# Machine-learning estimates for known or invented materials (not first-principles results)

## ZnLi5P [P4/mmm, no. 123], (1 0 0) slab
ML-r2SCAN results
WF: 2.72 eV